{"compound": "TeO2", "space_group": "P42/mnm", "system": "neutral O vacancy, O-rich", "method": "ML-r²SCAN", "formation energy E_f [eV]": 1.65}
{"compound": "Cu2CoS", "space_group": "No. 63", "system": "neutral Cu vacancy, Cu-rich", "method": "ML-r²SCAN", "formation energy E_f [eV]": 0.09}
{"compound": "Cs2BeAlTiO8V", "space_group": "No. 4", "system": "neutral O vacancy, O-rich", "method": "ML-r²SCAN", "formation energy E_f [eV]": 5.12}
{"compound": "Ru2Ga", "space_group": "No. 194", "system": "neutral Ru vacancy, Ru-rich", "method": "ML-r²SCAN", "formation energy E_f [eV]": 0.76}
{"compound": "PtRh4Mg5", "space_group": "No. 123", "system": "neutral Mg vacancy, Mg-rich", "method": "ML-r²SCAN", "formation energy E_f [eV]": 3.06}
{"compound": "Al4Cr", "space_group": "No. 229", "system": "neutral Cr vacancy, Cr-rich", "method": "ML-r2SCAN+rVV10", "formation energy E_f [eV]": 2.66}
{"compound": "magnesium tin nitride", "space_group": "No. 33", "system": "neutral N vacancy, N-rich", "method": "ML-r²SCAN", "formation energy E_f [eV]": 1.91}
{"compound": "MgRaP4O12", "space_group": "No. 11", "system": "neutral O vacancy, O-rich", "method": "ML-r²SCAN", "formation energy E_f [eV]": 3.99}
{"compound": "N2PdInO6", "space_group": "No. 14", "system": "neutral O vacancy, O-rich", "method": "ML-r²SCAN", "formation energy E_f [eV]": 1.81}
{"compound": "silver antimony selenide", "space_group": "No. 62", "system": "neutral Sb vacancy, Sb-rich", "method": "ML-r2SCAN+rVV10", "formation energy E_f [eV]": 1.95}
{"compound": "Cr2Ge3As2Te", "space_group": "No. 182", "system": "neutral Ge vacancy, Ge-rich", "method": "ML-r2SCAN+rVV10", "formation energy E_f [eV]": 1.27}
{"compound": "CoBa25S24", "space_group": "No. 71", "system": "neutral S vacancy, S-rich", "method": "ML-r²SCAN", "formation energy E_f [eV]": 4.69}
{"compound": "hafnium disulfide", "space_group": "No. 160", "system": "neutral S vacancy, S-rich", "method": "ML-r2SCAN+rVV10", "formation energy E_f [eV]": 4.02}
{"compound": "InFrH4", "space_group": "No. 62", "system": "neutral In vacancy, In-rich", "method": "ML-r²SCAN", "formation energy E_f [eV]": 1.50}
{"compound": "SiPdPt2", "space_group": "No. 225", "system": "neutral Si vacancy, Si-rich", "method": "ML-r²SCAN", "formation energy E_f [eV]": 0.86}
{"compound": "KTi18Ga6C9O6", "space_group": "P-31m", "system": "neutral O vacancy, O-rich", "method": "ML-DFT-LDA", "formation energy E_f [eV]": 5.68}
{"compound": "Mo3B3Sn", "space_group": "No. 63", "system": "neutral Mo vacancy, Mo-rich", "method": "ML-r²SCAN", "formation energy E_f [eV]": 1.37}
{"compound": "Cu4VHfC3N3", "space_group": "No. 216", "system": "neutral C vacancy, C-rich", "method": "ML-r²SCAN", "formation energy E_f [eV]": 0.38}
{"compound": "Mo3Y2NdSe8", "space_group": "No. 25", "system": "neutral Nd vacancy, Nd-rich", "method": "ML-r²SCAN", "formation energy E_f [eV]": 5.14}
{"compound": "VNiRbO4", "space_group": "No. 148", "system": "neutral O vacancy, O-rich", "method": "ML-r2SCAN+U", "formation energy E_f [eV]": 5.04}
{"compound": "Zn2Cd5Li", "space_group": "No. 55", "system": "neutral Zn vacancy, Zn-rich", "method": "ML-r²SCAN", "formation energy E_f [eV]": 0.10}
{"compound": "ZrCr6Co5NiGe9", "space_group": "R3", "system": "neutral Cr vacancy, Cr-rich", "method": "ML-r²SCAN", "formation energy E_f [eV]": 0.46}
{"compound": "Re2Zn5N8", "space_group": "No. 81", "system": "neutral N vacancy, N-rich", "method": "ML-r²SCAN", "formation energy E_f [eV]": 1.58}
{"compound": "LiRb3Se2", "space_group": "No. 167", "system": "neutral Li vacancy, Li-rich", "method": "ML-r2SCAN+rVV10", "formation energy E_f [eV]": 2.88}
{"compound": "CdZnSe2", "space_group": "I-42d", "system": "neutral Zn vacancy, Zn-rich", "method": "ML-r2SCAN+rVV10", "formation energy E_f [eV]": 3.82}
{"compound": "In7Zn3", "space_group": "No. 229", "system": "neutral In vacancy, In-rich", "method": "ML-r²SCAN", "formation energy E_f [eV]": 0.19}
{"compound": "Y2GaTe", "space_group": "Cmcm", "system": "neutral Ga vacancy, Ga-rich", "method": "ML-r²SCAN", "formation energy E_f [eV]": 2.71}
{"compound": "Al3InAs4", "space_group": "No. 215", "system": "neutral In vacancy, In-rich", "method": "ML-r2SCAN+rVV10", "formation energy E_f [eV]": 4.21}
{"compound": "LiGeSeS", "space_group": "Immm", "system": "neutral Se vacancy, Se-rich", "method": "ML-r²SCAN", "formation energy E_f [eV]": 1.17}
{"compound": "La3TaO7", "space_group": "P-1", "system": "neutral La vacancy, La-rich", "method": "ML-r²SCAN", "formation energy E_f [eV]": 12.34}
{"compound": "CaEuSi", "space_group": "No. 62", "system": "neutral Eu vacancy, Eu-rich", "method": "ML-r²SCAN", "formation energy E_f [eV]": 2.14}
{"compound": "Ti5GaS8", "space_group": "No. 8", "system": "neutral Ti vacancy, Ti-rich", "method": "ML-r2SCAN+rVV10", "formation energy E_f [eV]": 2.67}